Estimates for ideal, clean interfaces

At the ML-predicted r²SCAN+rVV10 level, the hexagonal LaCu₂(101̄1)/antifluorite K₂Te(110) interface (remark: this method failed a lab check: work of separation) shows an interfacial work of separation of 0.67 J m-2. According to ML-predicted r²SCAN+rVV10, R32 Ni3Se2(10-11) on F-43m GaSb(100) (remark: this method failed a lab check: work of separation) has an interfacial work of separation of 1.28 J m-2. According to ML-predicted r²SCAN+rVV10, the monoclinic BiS₂(101̄)/orthorhombic YCuS₂(100) interface has an interfacial work of separation of 1.03 J m-2. At the ML-predicted r²SCAN+rVV10 level, the monoclinic NbSb₂(001)/cubic Sc₄C₃(110) interface (remark: this method failed a lab check: work of separation) shows an interfacial work of separation of 2.49 J m-2.